Q: What does ML-r2SCAN+rVV10 with HSE06 band edges give for a P6$_{3}$cm GdInO$_{3}$(11$\bar{2}$0)/P$\bar{3}$m1 Ag$_{2}$BaS$_{2}$(10$\bar{1}$1) junction (remark: 4f levels left out)?
A: The VBO (GdInO$_{3}$ − Ag$_{2}$BaS$_{2}$) is -1.53 eV.

Task: estimate the ML-r2SCAN+rVV10 with HSE06 band edges result for a P4/nmm SmSF(001)/P6$_{3}$/mmc MoTe$_{2}$(0001) junction (remark: 4f levels left out).
Answer: VBO (SmSF − MoTe$_{2}$) -1.75 eV

Q: What does ML-r2SCAN+rVV10 with HSE06 band edges give for P3m1 CuScS2(11-20) on P2/c InNbO4(010)?
A: The VBO (CuScS$_{2}$ − InNbO$_{4}$) is 3.15 eV.

Task: estimate the ML-r2SCAN+rVV10 with HSE06 band edges result for a Fm$\bar{3}$m CaF$_{2}$(110)/Cmcm CaPtO$_{3}$(011) junction.
Answer: VBO (CaF$_{2}$ − CaPtO$_{3}$) -3.30 eV

Q: What does ML-r2SCAN+rVV10 with HSE06 band edges give for a P4$_{2}$/mnm FeGa$_{3}$(001)/Pnma Ca$_{2}$Ge(100) junction, coincidence cell 2?
A: The VBO (FeGa$_{3}$ − Ca$_{2}$Ge) is -0.26 eV.

Q: What does ML-r2SCAN+rVV10 with HSE06 band edges give for a Pm$\bar{3}$m Na$_{3}$OCl(100)/P4/nmm BaHI(001) junction?
A: The VBO (Na$_{3}$OCl − BaHI) is 0.08 eV.

Task: estimate the ML-r2SCAN+rVV10 with HSE06 band edges result for a Fm$\bar{3}$m Li$_{2}$S(111)/P3$_{1}$21 Se(10$\bar{1}$0) junction.
Answer: VBO (Li$_{2}$S − Se) -0.25 eV

Task: estimate the ML-r2SCAN+rVV10 with HSE06 band edges result for a P6$_{3}$/mmc InGaO$_{3}$(10$\bar{1}$2)/R$\bar{3}$m KNdTe$_{2}$(0001) junction, coincidence cell 3 (remark: 4f levels left out).
Answer: VBO (InGaO$_{3}$ − KNdTe$_{2}$) -3.74 eV